Output of a DFT surrogate

Crystal  Symmetry  Functional  Polaron mass for holes [mₑ]
GaScTe<sub>3</sub>  Cmc2<sub>1</sub>  ML-r2SCAN+rVV10 and r2SCAN  0.4
Al<sub>2</sub>Er<sub>3</sub>O<sub>9</sub>Sc  P-1  ML-r2SCAN meta-GGA  7
CsPrTe<sub>4</sub>  P4/nbm  ML-r2SCAN+rVV10 and r2SCAN  0.5
BaCd<sub>2</sub>SSe<sub>2</sub>  I4/mcm  ML-r2SCAN+rVV10 and r2SCAN  1.2
Cd7Cr22S40  C2  ML-r2SCAN+rVV10 and r2SCAN  2.6
C11H17NO  C2  ML-r2SCAN+rVV10 and r2SCAN  10
Bi<sub>3</sub>Ir<sub>5</sub>P<sub>6</sub>Te<sub>3</sub>  P2<sub>1</sub>  ML-r2SCAN meta-GGA  0.4
Ca<sub>4</sub>Cu<sub>2</sub>O<sub>7</sub>  P2<sub>1</sub>/c  ML-r2SCAN meta-GGA  4
Na3TlO2  Pnma  ML-r2SCAN meta-GGA  8
Ba7Ag2Te4Se9O  C2/m  ML-r2SCAN+rVV10 and r2SCAN  1.6
AlCuSe<sub>4</sub>Zn<sub>2</sub>  I-42m  ML-r2SCAN meta-GGA  0.8
FeSTi  F-43m  ML-r2SCAN meta-GGA  1.5